K2Tl2OsO6 in Ccce by ML-r2SCANh => formation energy from the elements -1.20 eV atom⁻¹
C10H8FNO4 in P-1 by ML-r2SCAN+rVV10 => formation energy from the elements -0.37 eV atom⁻¹